# A fitted model's guesses for real and hypothetical materials (not simulated directly)

When the (001) surface of HfPtGa in Pnma is calculated with ML-r2SCAN, the vacuum work function is 4.32 eV. We ran ML-r2SCAN on a (001)-oriented surface of GaMgSc in Imma, #74 and found that its vacuum work function is 3.49 eV.